Estimated by a model fitted to DFT

Formula, Functional, Work of separation [J/m²]
Zr₃O (10-11)/Zr₅Al₃C (10-11) interface, ML-predicted r2SCAN+rVV10, 3.19
Cmcm V2B3(111) on Fm-3m InTe(100), ML-predicted r2SCAN+rVV10, 1.39